## hexagonal Hg$_3$Be$_4$O$_7$ (No. 173)
ML-r2SCAN meta-GGA results
r2SCAN electronic dielectric constant: 5.1

## BaSe$_3$(100)/ZrSe$_2$(0001) heterojunction
ML-r2SCAN+rVV10 with HSE06 band edges results
valence-band edge of BaSe$_3$ above that of ZrSe$_2$: -0.2 eV

## cubic MgHg$_3$Te$_4$ (No. 215), Li dopant on a Hg site, at the chemical potential limit most favorable to the defect
ML-r2SCAN+rVV10 with HSE06 band edges results
remark: further charges may be stable
formation energy with the Fermi level at midgap: 0.3 eV

## amorphous Sc72O28 oxynitride with 47% N
ML-r2SCAN+rVV10 results
remark: a learned potential made the glass
per-atom formation energy: -3.0 eV atom⁻¹

## tetragonal Cu$_3$PtWN$_5$ (No. 140)
ML-r2SCAN, from the Fermi surface results
average plasma frequency: 2.1 eV

## triclinic BaLaCuSe$_3$ (No. 2)
ML-r2SCAN+rVV10 results
predicted electronic band gap: 1.3 eV

## amorphous SiO2/HfO2 with an oxide layer of 50% Ba and 50% Pa
ML-r2SCAN meta-GGA results
remark: a learned potential made the glass; this method failed a lab check; the HfO2 is largely crystalline
ΔV$_{th}$: -0.69 V

## amorphous Se76Al24 oxide
ML-HSE06 hybrid DFT results
remark: a learned potential made the glass
predicted electronic gap counting tail states: 4.5 eV

## Be(0001) coating on PbWO$_4$(001)
ML-r2SCAN+rVV10 results
remark: this method failed a lab check
interface separation energy: 0.6 J/m²

## Sc4ZrN5 (I-4m2), (100) surface
ML-r2SCAN meta-GGA results
electron work function: 2.3 eV

## hexagonal MoTe$_2$(0001)/CuInSe$_2$(103) heterojunction, coincidence cell 2
ML-r2SCAN+rVV10 with HSE06 band edges results
valence-band edge of MoTe$_2$ above that of CuInSe$_2$: 0.1 eV

## TiGe$_2$(010) on top of Hf$_3$AlN(001)
ML-r2SCAN+rVV10 results
remark: this method failed a lab check
work of separation per unit area: 3.0 J/m²

## In0.4375Ga0.5625As0.6875P0.3125/In0.25Al0.625Ga0.125P on GaAs0.8125P0.1875(001)
ML-HSE06+SOC results
remark: this method failed a lab check
conduction-band edge of In$_{0.25}$Al$_{0.625}$Ga$_{0.125}$P above that of In$_{0.4375}$Ga$_{0.5625}$As$_{0.6875}$P$_{0.3125}$: 0.1 eV

## ML GaTe contacted by Cu$_3$Au(111)
ML-r2SCAN+rVV10 with HSE06 band edges results
remark: this method failed a lab check
Schottky barrier height for electrons: 0.6 eV

## Na4Ca4Zr10CuAuO32 (R-3m)
ML-HSE06 hybrid DFT results
predicted electronic band gap: 1.7 eV

## CdZnTe$_2$(100) [zincblende (110)]/InSe(0001) (P6$_3$/mmc) heterojunction
ML-r2SCAN+rVV10 with HSE06 band edges results
valence-band edge of CdZnTe$_2$ above that of InSe: 0.4 eV

## orthorhombic Mg$_3$AlSb$_3$ (No. 62)
ML-r2SCAN+rVV10 results
effective mass of holes: 0.4 m_e

## orthorhombic MgZrGaAl (No. 47)
ML-r2SCAN meta-GGA results
incompressibility: 93 GPa

## orthorhombic ZnAlNSe (No. 18), vacant Zn site, at the chemical potential limit most favorable to the defect
ML-r2SCAN with HSE06 band edges results
remark: further charges may be stable
formation energy with the Fermi level at midgap: 2.9 eV

## Tl3Cr3IrS4F4 (Cmc21), (110) surface, from the bulk band edges
ML-r2SCAN meta-GGA results
E$_{vac}$ − E$_{VBM}$: 4.7 eV

## tetragonal Mo$_2$C (molybdenum hemicarbide) (No. 141), C_Mo–Mo_C double antisite, charge: 0
ML-r2SCAN meta-GGA results
formation energy of a pair of neighbouring anti-site defects: 9.7 eV

## Y2Ir3Al (R-3m), (0001) surface
ML-r2SCAN meta-GGA results
H adsorption energy (r2SCAN): -0.8 eV

## amorphous Ga0.8Y0.2O1.5 on GaN
ML-r2SCAN with hybrid band edges results
remark: a learned potential made the glass; this method failed a lab check
ΔE$_c$ (Ga$_{0.8}$Y$_{0.2}$O$_{1.5}$ relative to GaN): 0.6 eV

## ZnMnGa4S8 (P-4), (103) surface, from the bulk band edges
ML-HSE06 hybrid DFT results
E$_{vac}$ − E$_{VBM}$: 7.3 eV